Output of a DFT surrogate for possibly hypothetical materials.

| Formula | Symmetry | Theory | Q_LSP (−ε′/ε″) at 633 nm |
|---|---|---|---|
| SrAu2In | #166 | ML-r2SCAN meta-GGA | 1.4 |